Q: What does ML-r2SCAN+rVV10 with HSE06 band edges give for tetragonal BaHCl(001) on a cubic TiPtGe(110) substrate, fit 2?
A: The conduction offset (film less substrate) is 0.25 eV.

Q: What does ML-r2SCAN+rVV10 with HSE06 band edges give for orthorhombic FeAs2(101) on an orthorhombic BaI2(100) substrate?
A: The conduction offset (film less substrate) is -0.94 eV.

Q: What does ML-r2SCAN+rVV10 with HSE06 band edges give for R-3m CdCN2(11-20) on P63/mmc YCuO2(11-20)?
A: The conduction offset (film less substrate) is -0.64 eV.

Q: What does ML-r2SCAN+rVV10 with HSE06 band edges give for tetragonal BaCu2O2(001) on an orthorhombic Ag2SeO4(011) substrate?
A: The conduction offset (film less substrate) is 1.61 eV.

Q: What does ML-r2SCAN+rVV10 with HSE06 band edges give for trigonal GeO2(10-10) on a tetragonal HfSiO4(110) substrate?
A: The conduction offset (film less substrate) is -1.83 eV.

Task: estimate the ML-r2SCAN+rVV10 with HSE06 band edges result for tetragonal AgInS2(110) on a cubic Ge(110) substrate, fit 3.
Answer: conduction offset (film less substrate) -0.57 eV

Task: estimate the ML-r2SCAN+rVV10 with HSE06 band edges result for C2/m As2Te3(201) on F-43m SiGe(110).
Answer: conduction offset (film less substrate) -0.50 eV

Task: estimate the ML-r2SCAN+rVV10 with HSE06 band edges result for hexagonal MoS2(0001) on a cubic IrP3(100) substrate.
Answer: conduction offset (film less substrate) -0.01 eV

Q: What does ML-r2SCAN+rVV10 with HSE06 band edges give for tetragonal XeIF7(112) on a rhombohedral NaInSe2(10-11) substrate?
A: The conduction offset (film less substrate) is -0.19 eV.

Task: estimate the ML-r2SCAN+rVV10 with HSE06 band edges result for hexagonal Zr2N2S(0001) on a hexagonal GaN(0001)B substrate, fit 3.
Answer: conduction offset (film less substrate) -0.43 eV

Q: What does ML-r2SCAN+rVV10 with HSE06 band edges give for hexagonal AlN(10-10) on a cubic BeTe(110) substrate?
A: The conduction offset (film less substrate) is 1.02 eV.

Task: estimate the ML-r2SCAN+rVV10 with HSE06 band edges result for orthorhombic Ag3AsS4(110) on a tetragonal MgF2(100) substrate, fit 2.
Answer: conduction offset (film less substrate) -2.88 eV

Q: What does ML-r2SCAN+rVV10 with HSE06 band edges give for cubic TiCoSb(100) on a tetragonal InGaAs2(100) [zincblende (110)] substrate?
A: The conduction offset (film less substrate) is 0.60 eV.

Q: What does ML-r2SCAN+rVV10 with HSE06 band edges give for I4/m Ga2Te5(101) on P63/mmc MoTe2(0001)?
A: The conduction offset (film less substrate) is 0.15 eV.

Task: estimate the ML-r2SCAN+rVV10 with HSE06 band edges result for cubic Ar(111) on a tetragonal PbTiO3(100) substrate.
Answer: conduction offset (film less substrate) 2.53 eV

Task: estimate the ML-r2SCAN+rVV10 with HSE06 band edges result for cubic GaP(100) on a cubic InP(110) substrate.
Answer: conduction offset (film less substrate) 0.81 eV

Q: What does ML-r2SCAN+rVV10 with HSE06 band edges give for tetragonal Pb2ZrTiO6(110) [perovskite (100)] on a cubic HfPdSn(110) substrate, fit 3?
A: The conduction offset (film less substrate) is 0.04 eV.

Q: What does ML-r2SCAN+rVV10 with HSE06 band edges give for hexagonal CdS(11-20) on a hexagonal CdSe(10-10) substrate, fit 2?
A: The conduction offset (film less substrate) is 0.21 eV.

Q: What does ML-r2SCAN+rVV10 with HSE06 band edges give for Ibam Ba2ZnAs2(110) on F-43m InAs(110)?
A: The conduction offset (film less substrate) is 1.30 eV.

Task: estimate the ML-r2SCAN+rVV10 with HSE06 band edges result for rhombohedral TlBiS2(0001) on an orthorhombic Te2SO7(110) substrate.
Answer: conduction offset (film less substrate) -1.22 eV

Q: What does ML-r2SCAN+rVV10 with HSE06 band edges give for P42/mnm MgF2(110) on Fd-3m Bi2Sn2O7(110)?
A: The conduction offset (film less substrate) is 2.79 eV.

Q: What does ML-r2SCAN+rVV10 with HSE06 band edges give for trigonal ZrS2(0001) on a tetragonal AuBr(001) substrate?
A: The conduction offset (film less substrate) is -1.67 eV.

Task: estimate the ML-r2SCAN+rVV10 with HSE06 band edges result for rhombohedral RbHoO2(10-11) on an orthorhombic GdScO3(001) substrate (remark: 4f levels left out).
Answer: conduction offset (film less substrate) -1.45 eV

Task: estimate the ML-r2SCAN+rVV10 with HSE06 band edges result for R3m Sb2TeSe2(0001) on P42/nmc HfO2(001), fit 2.
Answer: conduction offset (film less substrate) -2.06 eV